According to ML-r2SCAN+rVV10 with HSE06 band edges, chalcopyrite CuBS₂ (110) grown on tetragonal CuInS₂ (110) has a valence band offset (CuBS₂ relative to CuInS₂) of -0.30 eV.